# A fitted model's guesses for materials that may not exist

ML-r²SCAN with HSE06 band edges predicts that a hydrogen interstitial defect (Hᵢ) in orthorhombic InSiP₃ (space group Pnma, #62) (under the most favorable growth conditions for the defect) (remark: further charges may be stable) has a formation energy E_f of the defect with charge +1 for a Fermi level at the top of the valence band of 1.21 eV.